| formula | space group | case | functional | remark | result |
|---|---|---|---|---|---|
| 4H-SiC–Al0.6Y0.4O1.5 interface | - | - | ML-r²SCAN with hybrid band edges | a learned potential made the glass; this method failed a lab check | CBO (Al0.6Y0.4O1.5 relative to 4H-SiC) 0.78 eV |
| amorphous C50Si36N14 at 2.708 g/cm³ | - | - | ML-r²SCAN+rVV10 | a learned potential made the glass | energy of formation ΔEf 0.10 eV per atom |
| C20H14O2S2 | No. 15 | H vacancy | ML-HSE06 hybrid DFT | further charges may be stable | charge-state transition level (0/+) referenced to the VBM 0.74 eV |
| Ca2Co9Ni6Pt | No. 15 | - | ML-r2SCAN meta-GGA | - | estimated bandgap energy 0.00 eV |
| Fr3KZr2Se6 | No. 1 | neutral Se vacancy, under selenium-rich conditions | ML-r²SCAN+rVV10 | - | E_f 4.08 eV |
| CaNb2PtN2O13 | No. 1 | - | ML-r²SCAN+rVV10 | - | B0 50.0 GPa |
| LiZn2F5 | No. 63 | pair of F_Li and Li_F antisite defects, charge: 0 | ML-r2SCAN meta-GGA | - | energy required to interchange two atoms on nearby lattice sites 2.28 eV |
| Mo3Al | No. 223 | - | ML-r²SCAN+rVV10 | - | estimated bandgap energy 0.00 eV |
| ScTa2N3 | R-3m | (10-10) surface | ML-r2SCAN meta-GGA | - | specific surface energy 2.48 J m⁻² |
| Ga2GeTe | No. 122 | Te vacancy | ML-r²SCAN+rVV10 with HSE06 band edges | further charges may be stable | charge-state transition level (0/+) referenced to the VBM 0.27 eV |
| Ta2LiF12 in bilayer form | - | - | ML-r²SCAN+rVV10 | this method failed a lab check | separation energy per unit area 0.283 J m⁻² |
| In5Ga5Sb2As5P3 | No. 2 | - | ML-r²SCAN+rVV10 | - | average lattice thermal conductivity κL at 300 K without isotope scattering (Boltzmann transport equation, r2SCAN) 12.0 W/(m K) |
| SrCu2(PS4)2 | No. 14 | S vacancy | ML-r²SCAN with HSE06 band edges | further charges may be stable | charge-state transition level (0/+) referenced to the VBM 0.43 eV |
| Ag3ZnPd2 | No. 123 | (101) surface | ML-r2SCAN meta-GGA | - | workfunction 4.45 eV |
| a-SiO2/a-HfO2 (oxide layer: 75% Nb + 25% Pr) | - | - | ML-r2SCAN meta-GGA | a learned potential made the glass; this method failed a lab check; the HfO2 is largely crystalline | ΔVT -0.256 V |
| VCoSi on InGaP2(001) | - | - | ML-r²SCAN with HSE06 band edges | this method failed a lab check | n-type SBH 0.84 eV |